Estimates, from a fitted model

Table. ML-estimated band gap E_g [eV].
Rb2Sb4Ag4Se9 | 1.55
K2Zn6S7 | 3.42
Al0.5In0.5As0.76Sb0.24 | 1.27
C0.98In0.02 | 3.20
MgZn0.08Hg1.92Te3 | 0.85
Lu2CoO4 | 3.12
SnF0.02O1.98 | 3.85
MgGeAs2 | 1.49